Machine-learning estimates for real and hypothetical materials:

Calculations on CuGeAsS [R3m, rhombohedral] with ML-PBEsol + SOC yield a phonon-limited resistivity at 300 K of 59 μΩ cm.
With ML-r2SCAN meta-GGA, we obtain for Ti2W8Mn5 [P42/mnm, tetragonal] a phonon-limited resistivity at 300 K of 67 μΩ cm.
With ML-PBEsol + SOC, we obtain for Mn2AlCu [P63/mmc, hexagonal] a phonon-limited resistivity at 300 K of 62 μΩ cm.
With ML-r2SCAN meta-GGA, we obtain for YMg3Si2 [Pn-3m, cubic] a phonon-limited resistivity at 300 K of 30.1 μΩ cm.
With ML-PBEsol + SOC, we obtain for Fe6Rh5Pt [P2/m] a phonon-limited resistivity at 300 K of 10.5 μΩ cm.
With ML-GGA-PBEsol, we obtain for Ti4CuSi [P4/mcc, tetragonal] a phonon-limited resistivity at 300 K of 103 μΩ cm.
With ML-GGA-PBEsol, we obtain for Cr2VSe4 [C2/m, monoclinic] a phonon-limited resistivity at 300 K of 119 μΩ cm.
Calculations on YAg2 [Imma, orthorhombic] with ML-r2SCAN meta-GGA yield a phonon-limited resistivity at 300 K of 23.5 μΩ cm.
Calculations on ZnSn3 [Pm-3m, cubic] with ML-GGA-PBEsol yield a phonon-limited resistivity at 300 K of 12.2 μΩ cm.
Calculations on Au3Hf3Os4Ir2 [P-3m1, trigonal] with ML-r2SCAN meta-GGA yield a phonon-limited resistivity at 300 K of 19.3 μΩ cm.
Calculations on scandium monoantimonide [P4/nmm, tetragonal] with ML-r2SCAN meta-GGA yield a phonon-limited resistivity at 300 K of 29.6 μΩ cm.
With ML-GGA-PBEsol, we obtain for Ni13N3 [Pm-3m, cubic] a phonon-limited resistivity at 300 K of 65 μΩ cm.
Calculations on ScNbNi6C [Cmmm, orthorhombic] with ML-GGA-PBEsol yield a phonon-limited resistivity at 300 K of 36.2 μΩ cm.
Calculations on Ru4Ga3Al [Pmmm, orthorhombic] with ML-r2SCAN meta-GGA yield a phonon-limited resistivity at 300 K of 11.3 μΩ cm.
Calculations on HfAg3 [P4/mmm, tetragonal] with ML-r2SCAN meta-GGA yield a phonon-limited resistivity at 300 K of 12.4 μΩ cm.
With ML-r2SCAN meta-GGA, we obtain for Hf5Sn3Pd [P63/mcm, hexagonal] a phonon-limited resistivity at 300 K of 61 μΩ cm.
With ML-r2SCAN meta-GGA, we obtain for Sc2IrCu [P21/m, monoclinic] a phonon-limited resistivity at 300 K of 28.5 μΩ cm.
With ML-r2SCAN meta-GGA, we obtain for Ta2Ti2MnGe [P-4m2, tetragonal] a phonon-limited resistivity at 300 K of 64 μΩ cm.
With ML-r2SCAN meta-GGA, we obtain for Pt2PdIn [P4/mmm, tetragonal] a phonon-limited resistivity at 300 K of 15.8 μΩ cm.
Calculations on LaRhGe [P213, cubic] with ML-r2SCAN meta-GGA yield a phonon-limited resistivity at 300 K of 81 μΩ cm.
Calculations on ZnHf6N4 [I4/mmm, tetragonal] with ML-r2SCAN meta-GGA yield a phonon-limited resistivity at 300 K of 39.0 μΩ cm.
With ML-r2SCAN meta-GGA, we obtain for Y2RuZn3 [R-3m, rhombohedral] a phonon-limited resistivity at 300 K of 29.7 μΩ cm.
With ML-GGA-PBEsol, we obtain for Y3AgSn2Au3 [Fddd, orthorhombic] a phonon-limited resistivity at 300 K of 44.4 μΩ cm.
With ML-r2SCAN meta-GGA, we obtain for NaRb2 [P63/mmc] a phonon-limited resistivity at 300 K of 12.8 μΩ cm.